Learned estimates of DFT results for materials that may not exist (not first-principles results).

formula; symmetry; system; functional; remark; result
PbRb₂Sn; C2/c; -; ML-r2SCAN+rVV10; -; estimated E_g 0.8 eV
HoHg(111) (Pm3̄m)/Li₃Sb(111) (Fm3̄m); -; -; ML-r2SCAN+rVV10 with HSE06 band edges; "this method failed a lab check; 4f levels left out"; n-type SBH 0.4 eV
Al₂BiGaSe₆; C2/c; (110) surface; ML-r²SCAN; -; ionization energy 6.1 eV
B₃O₆Tm; Ibam; -; ML-r²SCAN; -; average electron effective mass 0.9 m0
Ru₅Si; P6̄2m; -; ML-r²SCAN; -; estimated E_g 0.0 eV
Mg₃O₇Zr₂; I4/mmm; zirconium interstitial, in the growth that favours it most; ML-r2SCAN with HSE06 band edges; further charges may be stable; midgap formation energy -2.0 eV
KTaO3/LaAl0.5Ga0.5O3 on NdScO3(001); -; -; an ML model of a dielectric-dependent hybrid + spin-orbit coupling; this method failed a lab check; conduction band offset of LaAl₀.₅Ga₀.₅O₃ with respect to KTaO₃ 1.8 eV
Er2CuSe; Cmcm; (150) surface; ML-GGA-PBEsol; -; surface energy γ 0.9 J m-2
BaO₂Pb₂S; P2₁/m; -; ML-r2SCAN+rVV10; -; estimated E_g 2.3 eV
CdCl₆LiY; P3̄1c; -; ML-r²SCAN; -; ion-clamped dielectric constant (r²SCAN) 3.1
Sb₂SrTe₄; R3̄m; -; ML-r²SCAN; -; m_h 0.4 m0
LiO₂V; C2/m; Li and V on each other's sites, charge: 0; ML-r2SCAN+U; -; E_f (close antisite pair) 1.4 eV
PbS(111) (Fm3̄m)/ZnO(0001)A (P6₃mc) interface; -; -; ML-r2SCAN+rVV10 with HSE06 band edges; -; valence band offset of PbS with respect to ZnO 2.2 eV
BeO₂Sr; P3₁21; -; ML-r2SCAN, quasi-harmonic to first order; -; r2SCAN-calculated average linear thermal expansivity at T = 300 K 9 ×10⁻⁶ K⁻¹
AlN/CdₓZn₁₋ₓO (x = 0.0625) heterostructure (substrate: GaN(101̄0)); -; -; ML-HSE06 + spin-orbit coupling; this method failed a lab check; valence band offset of AlN with respect to Cd₀.₀₆₂₅Zn₀.₉₃₇₅O -0.7 eV
KTaO₃/SrHfO₃ heterostructure (substrate: SrZr₀.₅Ti₀.₅O₃(001)); -; -; an ML model of a dielectric-dependent hybrid + spin-orbit coupling; this method failed a lab check; valence band offset of KTaO₃ with respect to SrHfO₃ 0.3 eV
1T-TaSe₂/1L PbI₂ contact; -; -; ML-r2SCAN+rVV10; -; unrelaxed work of separation W_sep 0.2 J m-2
KO₁₂Pb₅Sc; Pnma; -; ML-r2SCAN+U; -; estimated E_g 0.9 eV
amorphous Ta₂O₅-Al₂O₃-GeO₂-SiO₂ (27.6 mol% GeO₂, 22.8 mol% Al₂O₃ and 9.8 mol% SiO₂, balance Ta₂O₅); -; -; ML-r2SCAN+rVV10; a learned potential made the glass; energy of formation from the elements -2.8 eV/atom
Ba₄GeP₄; P4̄3n; -; ML-HSE06; -; estimated E_g 1.6 eV
Ga3Hg3SbP2S3; R3m; -; ML-r2SCAN+rVV10, quasi-harmonic to first order; -; r2SCAN-calculated average linear thermal expansivity at T = 300 K 6 ×10⁻⁶ K⁻¹
amorphous Mg57Se43 oxide; -; -; ML-r²SCAN; a learned potential made the glass; form. energy -2.3 eV/atom
amorphous Zn45Al28In27 oxide; -; -; ML-r²SCAN; a learned potential made the glass; static relative permittivity 12
CrP₂Pd₈; C2/m; -; ML-r²SCAN; -; estimated E_g 0.0 eV
AgLa₄Rh; C2/c; -; ML-r²SCAN; -; ΔE_f -0.4 eV/atom
CdSe/InₓAl₁₋ₓAs (x = 0.5) heterostructure (substrate: In₀.₈₁₂₅Ga₀.₁₈₇₅As(110)); -; -; ML-HSE06 + spin-orbit coupling; this method failed a lab check; conduction band offset of In₀.₅Al₀.₅As with respect to CdSe 0.4 eV
AuBa₂PdSn; C2/m; (201̄) surface; ML-r²SCAN; -; workfunction 2.2 eV
Cs₂Te₃Zr; Cmcm; -; ML-r2SCAN+rVV10; -; ΔE_f -1.3 eV/atom
Pna21 ZnSiN2(100) on Fm-3m NaBr(100); -; -; ML-r2SCAN+rVV10 with HSE06 band edges; -; valence band offset of ZnSiN₂ with respect to NaBr 0.8 eV
Hf3Al2N; P4132; (110) surface; ML-RPBE; -; ΔE_H (RPBE) -1.1 eV
amorphous Te₆₅Rh₁₄Al₁₁Se₁₀; -; -; an ML model of a learned potential; -; specific mass 5.2 g/cc
Be2CdTeSe2; Cmc21; -; ML-HSE06; -; high-frequency dielectric constant 6.2